formula & symmetry & method & universal elastic anisotropy index \\
\hline
Ni3Ag5 & R-3m & ML-r²SCAN & 1.03 \\
Cs$_{2}$Hg$_{3}$S$_{4}$ & Ibam, no. 72 & ML-r2SCAN+rVV10 & 0.41 \\
CrH2As3Cl10 & P21/c & ML-r2SCAN+U & 0.90 \\
CoMo & Cmmm, no. 65 & ML-r²SCAN & 0.68 \\
C$_{12}$H$_{8}$MnN$_{4}$Se$_{2}$ & C2/c, no. 15 & ML-r2SCAN+rVV10 & 5.7 \\
Ag$_{3}$Ni & C2/m, no. 12 & ML-r²SCAN & 1.34 \\
Mg$_{5}$P$_{3}$ & P6$_{3}$/mcm, no. 193 & ML-r2SCAN+rVV10 & 0.32 \\
Ge$_{3}$MgW$_{2}$ & P4mm, no. 99 & ML-r²SCAN & 0.40 \\
Cu$_{6}$LaSi$_{2}$ & P4/mmm, no. 123 & ML-r²SCAN & 1.11 \\
Fe2USi & Pm-3m & ML-r²SCAN & 0.71 \\
LiSb3F10 & P63 & ML-r²SCAN & 0.47 \\
Ge$_{2}$Ru & C2/m, no. 12 & ML-r²SCAN & 0.258 \\
P$_{2}$S$_{3}$Sc$_{6}$Si & C2/m, no. 12 & ML-r²SCAN & 0.38 \\
F$_{5}$GaMgS & P-1, no. 2 & ML-r2SCAN+U & 2.83 \\
As$_{6}$Mn$_{3}$Ni$_{6}$Pt$_{4}$Sr$_{3}$ & I-4m2, no. 119 & ML-r²SCAN & 0.36 \\
CuGe$_{2}$PtSi$_{2}$Zr$_{2}$ & Cmcm, no. 63 & ML-r²SCAN & 0.219 \\
Al$_{9}$Pd$_{12}$SrZr$_{2}$ & P6$_{3}$mc, no. 186 & ML-r²SCAN & 0.102 \\
Au$_{2}$Ge$_{3}$Ir$_{4}$La$_{7}$Ni$_{9}$ & C222, no. 21 & ML-r²SCAN & 0.42 \\
AlVRuIr & F-43m & ML-r²SCAN & 0.137 \\
SrCu2Si2 & Fddd & ML-r²SCAN & 0.38 \\
BaO$_{6}$Ta$_{2}$ & P-31m, no. 162 & ML-r²SCAN & 2.27 \\
Au$_{2}$CuHf$_{2}$Mn$_{3}$Sc & Amm2, no. 38 & ML-r²SCAN & 0.54 \\
Pd2Zn & R-3m & ML-r²SCAN & 1.20 \\
Al$_{9}$Co$_{3}$Mg$_{8}$Si$_{4}$ & P1, no. 1 & ML-r²SCAN & 0.157 \\